Estimated by a model fitted to DFT

ML-predicted HSE06 hybrid DFT run on monoclinic HfO2 (P21/c), interstitial Mn next to interstitial N (remark: shallow levels aren't counted) finished: (+1/0) CTL above the VBM = 2.93 eV
ML-estimated r2SCAN meta-GGA run on SnO2 (P4_2/mnm), Ba_i diffusion, rutile, doubly positive finished: migration barrier = 1.39 eV
ML-HSE06 hybrid DFT run on diamond cubic Si (Fd-3m), O on Si's site next to Se on Si's site finished: pair binding energy (energy released on pairing) for O_Si (q = +1) + Se_Si (q = +1) ⇌ (O_Si–Se_Si) (q = +2) = 2.27 eV
surrogate HSE06 hybrid DFT run on 4H-SiC (P63mc), As on Si's site next to Pd on C's site finished: pair binding energy (energy released on pairing) for As_Si (q = +1) + Pd_C (q = +1) ⇌ (As_Si–Pd_C) (q = +2) = -0.04 eV
surrogate HSE06 hybrid DFT run on baddeleyite (ZrO2), As–Cd defect pair (As_O–Cd_Zr) (remark: shallow levels aren't counted) finished: (+7/+5) CTL above the VBM = 0.07 eV
ML-estimated HSE06 hybrid DFT run on molybdenite (MoS2) (P6_3/mmc), Te–Ti defect pair (Te_S–Ti_Mo) (remark: shallow levels aren't counted) finished: acceptor ionization energy (0/-1) = 0.29 eV
estimated HSE06 hybrid DFT run on zinc-blende ZnS (F-43m), C on S's site next to Ta on Zn's site finished: pair binding energy (energy released on pairing) for EF = Ev + Eg/2 = 1.53 eV
ML-predicted HSE06 hybrid DFT run on C (Fd-3m), Al on C's site next to interstitial vanadium (V, which isn't a vacancy) (remark: shallow levels aren't counted) finished: (0/-1) CTL below the CBM = 0.65 eV
ML-HSE06 hybrid DFT run on alpha-quartz SiO2, Cu–N defect pair (Cu_Si–N_O) (remark: shallow levels aren't counted) finished: (-1/-2) CTL above the VBM = 4.5 eV
ML-predicted HSE06 hybrid DFT run on beta-Ga2O3, Cl–Li defect pair (Cl_O–Li_i) finished: pair binding energy (energy released on pairing) for neutral defects = -0.35 eV
ML-r2SCAN meta-GGA run on CaF2 (Fm-3m), Ge migration by the interstitial mechanism, fluorite-type, charge 0 finished: migration barrier = 0.76 eV
surrogate HSE06 hybrid DFT run on c-BN, W–Cu defect pair (W_B–Cu_i) finished: pair binding energy (energy released on pairing) for neutral defects = 2.55 eV
ML-r2SCAN meta-GGA run on ZnTe (F-43m), Cr_i diffusion, zinc-blende, singly positive finished: migration barrier = 0.51 eV
ML-HSE06 hybrid DFT run on ZnGaInO4 (P2/m), vacancy–Be defect pair (v_O–Be_i), ordered mixed crystal finished: pair binding energy (energy released on pairing) for p-type limit, EF = Ev = -1.07 eV
estimated HSE06 hybrid DFT run on zinc-blende GaAs (F-43m), Cu on Ga's site next to Nb on Ga's site finished: pair binding energy (energy released on pairing) for n-type limit, EF = Ec = 0.11 eV
ML-predicted HSE06 hybrid DFT run on β-Si3N4 (P63/m), In on Si's site next to Zr on Si's site finished: pair binding energy (energy released on pairing) for n-type limit, EF = Ec = -0.84 eV
ML-HSE06 hybrid DFT run on wurtzite ZnO, F–H defect pair (F_i–H_i) finished: pair binding energy (energy released on pairing) for EF = Ev + Eg/2 = 1.09 eV
ML-estimated HSE06 hybrid DFT run on antiferrodistortive TiSrO3, Fe–Mn defect pair (Fe_Sr–Mn_Sr) finished: pair binding energy (energy released on pairing) for Fe_Sr (q = 0) + Mn_Sr (q = 0) ⇌ (Fe_Sr–Mn_Sr) (q = 0) = 0.07 eV
estimated r2SCAN meta-GGA run on La2O3 (P-3m1), As_i diffusion, hexagonal, net charge +5 finished: migration barrier = 2.07 eV
ML-predicted HSE06 hybrid DFT run on wurtzite AlN (P6_3mc), S–W defect pair (S_N–W_Al) finished: pair binding energy (energy released on pairing) for S_N (q = +1) + W_Al (q = +2) ⇌ (S_N–W_Al) (q = +3) = -1.1 eV
estimated HSE06 hybrid DFT run on ordered Hf0.5Zr0.5O2 (Pc), Al–Ca defect pair (Al_Zr–Ca_Zr), ordered mixed crystal finished: pair binding energy (energy released on pairing) for n-type limit, EF = Ec = -0.06 eV
ML-HSE06 hybrid DFT run on ZrSiO4 (I4_1/amd), Ni_i diffusion, zircon-type, singly positive finished: migration barrier = 0.35 eV
ML-estimated r2SCAN meta-GGA run on Si2N2O (Cmc2_1), Ta_i diffusion, orthorhombic, singly positive finished: migration barrier = 0.82 eV
surrogate HSE06 hybrid DFT run on hexagonal GaN, S–Y defect pair (S_N–Y_Ga) finished: pair binding energy (energy released on pairing) for S_N (q = +1) + Y_Ga (q = 0) ⇌ (S_N–Y_Ga) (q = +1) = -0.15 eV
ML-predicted HSE06 hybrid DFT run on ZB InP, F–Sb defect pair (F_P–Sb_In) finished: pair binding energy (energy released on pairing) for EF = Ev + Eg/2 = 0.56 eV
ML-estimated HSE06 hybrid DFT run on GaSb (F-43m), Ti_i diffusion, zinc-blende, net charge 0 finished: migration barrier = 1.24 eV
ML-HSE06 hybrid DFT run on zinc blende ZnSe (F-43m), C–H defect pair (C_i–H_i) (remark: shallow levels aren't counted) finished: acceptor ionization energy (0/-1) = 1.95 eV
ML-HSE06 hybrid DFT run on 2H-WSe2, Sc–vacancy defect pair (Sc_W–v_W) finished: pair binding energy (energy released on pairing) for neutral defects = 1.62 eV
ML-HSE06 hybrid DFT run on Cu2O (Pn-3m), C on Cu's site next to Sn on Cu's site finished: pair binding energy (energy released on pairing) for n-type limit, EF = Ec = 0.54 eV
estimated HSE06 hybrid DFT run on θ-Al2O3, Br–vacancy defect pair (Br_O–v_O) finished: pair binding energy (energy released on pairing) for p-type limit, EF = Ev = -0.5 eV
ML-HSE06 hybrid DFT run on zinc blende Si0.5Ge0.5, Be–O defect pair (Be_Si–O_Si), ordered mixed crystal finished: pair binding energy (energy released on pairing) for Be_Si (q = -2) + O_Si (q = 0) ⇌ (Be_Si–O_Si) (q = -2) = 0.27 eV
ML-HSE06 hybrid DFT run on zinc-blende GaP (F-43m), Sn on Ga's site next to a vacancy of P finished: pair binding energy (energy released on pairing) for Sn_Ga (q = +1) + v_P (q = +1) ⇌ (Sn_Ga–v_P) (q = +2) = 0.5 eV